Estimates, from a fitted model

# ML-estimated fundamental band gap [electron volts]; ML-estimated bulk modulus K [GPa]; ML-estimated high-frequency dielectric constant; ML-estimated average volume per atom [Å³]; ML-estimated melting point [K]
P₁₆H₈I₂N₂O₂, 1.89 13.9 5.3 18.54 555
Zn0.8271Fe0.0919Ga0.049S, 2.87 73 5.5 19.80 1595
MnC1.7Zr0.3S2N2, 3.67 24.9 4.14 18.98 845
Na₄Ta(PSe₃)₄ (Pca2₁), 1.93 18.1 5.7 26.0 801
Sn₀.₁₂Ca₀.₈₈Se, 2.74 52 5.9 26.0 1831
Sr₄ZnTaO₈, 4.39 119 3.78 14.18 1999
BeCd₂Hg₂Se₅ (I4̄m2), 1.14 55 8.0 25.4 1209
Te₃P₂, 1.03 27.5 30.0 27.5 642